Ni$_{2}$In–6H-SiC (0001) interface by ML-r2SCAN → energy per unit interface area 0.71 J/m²
TaRu–InGaP$_{2}$ (001) interface by ML-r2SCAN → energy per unit interface area 0.29 J/m²